Learned estimates of DFT results for materials that may not exist (not calculations)

Crystal	Symmetry	Case	Theory	Surface energy σ [J/m²]
Li2Mg2Se2SiSr2Te	P-421m	(101) slab	ML-r2SCAN meta-GGA	0.57